Machine-learning estimates, not calculations

1. hexagonal Ti2GaN(10-10)/hexagonal AuSn(10-11) stack: surrogate r2SCAN+rVV10 work of separation per unit area 1.68 J/m^2
2. Zr(0001)–HfSi(111) interface: surrogate r2SCAN+rVV10 (remark: this method has passed no lab check, and failed one on pairs that react) interface separation energy 3.56 J/m^2
3. trigonal Ag2F(10-10)/orthorhombic SiSe2(010) stack: surrogate r2SCAN+rVV10 (remark: this method failed a lab check: work of separation) work of separation per unit area 0.44 J/m^2
4. Fd-3m NdPt2(110) on Pm-3m Ca3PN(110): surrogate r2SCAN+rVV10 (remark: this method failed a lab check: work of separation) work of separation per unit area 1.87 J/m^2